Properties predicted by machine learning for real and hypothetical materials (not first-principles results):

Q: What does ML-r2SCAN shifted to the HSE06 gap give for Rb2Pt(CO)4 (Imma, orthorhombic)?
A: The refractive index n (λ → ∞) is 1.78.

Task: estimate the ML-r2SCAN+U shifted to the HSE06 gap result for Ca2CoGaO5 (Cmc2_1, orthorhombic).
Answer: refractive index n (λ → ∞) 2.04

Task: estimate the ML-r2SCAN shifted to the HSE06 gap result for RbIn(HPO4)2 (P-1, triclinic).
Answer: refractive index n (λ → ∞) 1.591

Q: What does ML-r2SCAN shifted to the HSE06 gap give for In2SiO5 (Pnnm)?
A: The refractive index n (λ → ∞) is 1.74.

Task: estimate the ML-r2SCAN+rVV10 shifted to the HSE06 gap result for BaY2S4 (Pnma, orthorhombic).
Answer: refractive index n (λ → ∞) 2.33

Q: What does ML-r2SCAN shifted to the HSE06 gap give for Na2Ca(PO4)F (P21/c)?
A: The refractive index n (λ → ∞) is 1.536.

Task: estimate the ML-r2SCAN+rVV10 shifted to the HSE06 gap result for Sr3Ga4O9 (Pm, monoclinic).
Answer: refractive index n (λ → ∞) 1.75

Task: estimate the ML-r2SCAN+rVV10 shifted to the HSE06 gap result for Fr4TlBr5 (I4, tetragonal).
Answer: refractive index n (λ → ∞) 1.75

Task: estimate the ML-r2SCAN shifted to the HSE06 gap result for Cu2SiF8 (C2, monoclinic).
Answer: refractive index n (λ → ∞) 1.457

Q: What does ML-r2SCAN shifted to the HSE06 gap give for Sr3La4O9 (P-1, triclinic)?
A: The refractive index n (λ → ∞) is 1.91.

Task: estimate the ML-r2SCAN+U+rVV10 shifted to the HSE06 gap result for CoFeCl4 (C2/m, monoclinic).
Answer: refractive index n (λ → ∞) 1.89

Task: estimate the ML-r2SCAN+rVV10 shifted to the HSE06 gap result for CrGeAsS (P3m1, trigonal).
Answer: refractive index n (λ → ∞) 3.58

Task: estimate the ML-r2SCAN+U+rVV10 shifted to the HSE06 gap result for Mn3PtBr7 (Cm, monoclinic).
Answer: refractive index n (λ → ∞) 2.13

Q: What does ML-r2SCAN+rVV10 shifted to the HSE06 gap give for C10H12O14Sc2 (P-1, triclinic)?
A: The refractive index n (λ → ∞) is 1.67.

Q: What does ML-r2SCAN shifted to the HSE06 gap give for KBO2 (potassium metaborate) (R-3m, rhombohedral)?
A: The refractive index n (λ → ∞) is 1.521.

Q: What does ML-r2SCAN+rVV10 shifted to the HSE06 gap give for C20H40CuN6O8 (P-1, triclinic)?
A: The refractive index n (λ → ∞) is 1.60.